Task: estimate the ML-r2SCAN+rVV10 result for Im-3m Li(111) on P-3m1 Ge2Sb2Te5(0001) (remark: this method failed a lab check).
Answer: ideal work of separation 1.31 J m⁻²